# Estimates from a network trained on simulations for materials that may not exist (not simulated directly)

ML-r²SCAN run on S16SnZn15 (I-43m, no. 217), calculated at 300 K finished: tunnelling percent of conductivity = 4.3
ML-r2SCAN+rVV10 run on Y4In2S9 (P-3c1), at 300 K finished: tunnelling percent of conductivity = 14.4
ML-r²SCAN run on CaGeF6 (R-3), at 300 K finished: tunnelling percent of conductivity = 22.5
ML-r²SCAN run on O3SZn4 (P-43m, no. 215), calculated at 300 K finished: tunnelling percent of conductivity = 1.2
ML-r2SCAN+rVV10 run on RbHgAuTe2 (Pcca), at 300 K finished: tunnelling percent of conductivity = 31.1
ML-r2SCAN+U run on Ba3Mn2O9Pb (P6_3/mmc, no. 194), calculated at 300 K finished: tunnelling percent of conductivity = 16.2
ML-r²SCAN run on O7Pb3Ti2 (I4/mmm, no. 139), calculated at 300 K finished: tunnelling percent of conductivity = 29.8
ML-r2SCAN+U run on HgGaHfO4 (P4122), at 300 K finished: tunnelling percent of conductivity = 17.9
ML-r2SCAN+rVV10 run on Li2InGaTe4 (I-4), at 300 K finished: tunnelling percent of conductivity = 1.2
ML-r²SCAN run on Al(SeO3)F (P21/c), at 300 K finished: tunnelling percent of conductivity = 4.5
ML-r²SCAN run on AgMn2S4Sb (I-42m, no. 121), calculated at 300 K finished: tunnelling percent of conductivity = 18.2
ML-r²SCAN run on Fe2GeHf (Fm-3m, no. 225), calculated at 300 K finished: tunnelling percent of conductivity = 0.4
ML-r²SCAN run on F6K2Li (P2/m, no. 10), calculated at 300 K finished: tunnelling percent of conductivity = 29.5
ML-r2SCAN+rVV10 run on BaAl4S7 (Pc), at 300 K finished: tunnelling percent of conductivity = 32.3
ML-r2SCAN+rVV10 run on CuSO3 (Cm), at 300 K finished: tunnelling percent of conductivity = 9.1
ML-r²SCAN run on SrSiN2 (Cmce), at 300 K finished: tunnelling percent of conductivity = 4.7
ML-r²SCAN run on BiCa2O6Sc (R3, no. 146), calculated at 300 K finished: tunnelling percent of conductivity = 4.4
ML-r²SCAN run on Be2PN3 (Cmc21), at 300 K finished: tunnelling percent of conductivity = 0.0
ML-r²SCAN run on Cl3O3Sr3Tb (Pnma, no. 62), calculated at 300 K finished: tunnelling percent of conductivity = 20.6
ML-r2SCAN+rVV10 run on In2TeSe (P-6m2), at 300 K finished: tunnelling percent of conductivity = 0.8
ML-r²SCAN run on Ce2In2O11WZr (P-4, no. 81), calculated at 300 K finished: tunnelling percent of conductivity = 18.2
ML-r²SCAN run on CuSe (P42/m), at 300 K finished: tunnelling percent of conductivity = 3.2
ML-r²SCAN run on GeN2Sr (Cmce, no. 64), calculated at 300 K finished: tunnelling percent of conductivity = 11.9
ML-r2SCAN+rVV10 run on Cl6Cs2S (Fm-3m, no. 225), calculated at 300 K finished: tunnelling percent of conductivity = 11.7